Estimates, from a fitted model

Worth remembering: LuNi2O2C has an ML-estimated elastic constant C12 of 250 GPa.

Worth remembering: Nb2.74Ge1.26 has an ML-estimated elastic constant C12 of 160 GPa.

Worth remembering: Sb4.65Se2.35Mo3 has an ML-estimated elastic constant C12 of 70 GPa.